Nb$_{2}$OV$_{4}$'s ML-estimated bulk modulus is 215 gigapascals.
Au$_{2}$C$_{4}$MnN$_{4}$'s ML-estimated bulk modulus is 25.1 gigapascals.
In$_{2}$Pd's ML-estimated bulk modulus is 90 gigapascals.
As$_{12}$Mn$_{2}$Ti's ML-estimated bulk modulus is 55 gigapascals.